Estimates for ideal, clean interfaces

the Th(110)/K3AuO(100) interface was studied in ML-r²SCAN+rVV10 (remark: this method failed a lab check: work of separation), where its work of separation equals 1.47 J/m².
the BaNb4O6(001)/CrB(010) interface was studied in ML-r²SCAN+rVV10, where its work of separation equals 4.14 J/m².
the Ho(10-11)/YSb(100) interface was studied in ML-r²SCAN+rVV10, where its work of separation equals 1.68 J/m².
Within ML-r²SCAN+rVV10, the MgI2(0001)/PbSb2O6(10-11) interface is found to have a work of separation of 0.25 J/m².
Within ML-r²SCAN+rVV10, P4/mbm Mo3B2(110) on Pa-3 ZnSe2(110) (remark: this method failed a lab check: work of separation) is found to have a work of separation of 3.44 J/m².
the K2PtS2(011)/AlInN2(100) [wurtzite (11-20)] interface was studied in ML-r²SCAN+rVV10, where its work of separation equals 0.66 J/m².
Within ML-r²SCAN+rVV10, the Ni2B(101)/In(101) interface is found to have a work of separation of 2.67 J/m².
Within ML-r²SCAN+rVV10, Fm-3m TaC(100) on Fm-3m Ag(111) is found to have a work of separation of 1.72 J/m².